Estimates for ideal, clean interfaces

Cu(100) (Fm-3m) covered by Co(0001) (P6_3/mmc) by surrogate r²SCAN+rVV10 -> work of separation 3.6 J/m²
Pm-3n Nb3Pt(100) on P4/mmm Ca3BN3(110) by surrogate r²SCAN+rVV10 (remark: this method failed a lab check: work of separation) -> work of separation 2.3 J/m²
Na3Sb(10-10) (P6_3/mmc) covered by Zr2N2S(0001) (P6_3/mmc) by surrogate r²SCAN+rVV10 -> work of separation 0.5 J/m²
HfO2(101) (P4_2/nmc) covered by Dy(10-11) (P6_3/mmc) by surrogate r²SCAN+rVV10 (remark: this method failed a lab check: work of separation) -> work of separation 2.2 J/m²
P63/mmc Co(10-11) on P-3m1 AgScSe2(10-10) by surrogate r²SCAN+rVV10 (remark: this method failed a lab check: work of separation) -> work of separation 1.9 J/m²
Fd-3m ScNi2(100) on Fm-3m SrTe(100) by surrogate r²SCAN+rVV10 (remark: this method failed a lab check: work of separation) -> work of separation 1.4 J/m²
CdS(111)A (F-43m) covered by Ge(111) (Fd-3m) by surrogate r²SCAN+rVV10 -> work of separation 1.2 J/m²
I4/mmm CaO2(001) on I-43d Bi4Ge3O12(100) by surrogate r²SCAN+rVV10 -> work of separation 0.3 J/m²
LaMg2(111) (Fd-3m) covered by MgAu(111) (Pm-3m) by surrogate r²SCAN+rVV10 -> work of separation 2.3 J/m²
TmNiSb(100) (F-43m) covered by NiSi(001) (Pnma) by surrogate r²SCAN+rVV10 (remark: this method failed a lab check: work of separation) -> work of separation 2.5 J/m²
Fd-3m YPt2(110) on Pm-3m Na3OCl(110) by surrogate r²SCAN+rVV10 (remark: this method failed a lab check: work of separation) -> work of separation 1.2 J/m²
YPt2(111) (Fd-3m) covered by MoP(10-10) (P-6m2) by surrogate r²SCAN+rVV10 -> work of separation 3.1 J/m²